Estimates, from a fitted model

# ML-estimated characteristic Debye temperature [K]; ML-estimated energy of formation [eV/atom]
Mn6Ru6C: 414 -0.10
RbCuHfTe3: 153 -0.9
RhAsSe: 377 -0.67
Ho5Zr3Ni16Ge12: 360 -0.69
cubic NiSbIr (No. 216): 262 -0.22
CaZr9W3: 227 -0.03
cubic Ir0.9Ru0.1 (No. 225): 406 -0.01
Mn2.66Rh5Sn1.9Ge0.1: 308 -0.53
Ag2Pt3: 259 0.00
SmOs2As2: 263 -0.56
Cd0.08Sn2.872Pd0.954Au2.094: 177 -0.29
tetragonal Sr2CuTe0.66W0.34O6 (No. 87): 396 -2.3
SmNiMg: 241 -0.27
Fe2.82Ge0.18Se: 276 -0.16
NSi2: 681 -0.45
Cu2Sn0.14Si0.86S3: 341 -0.54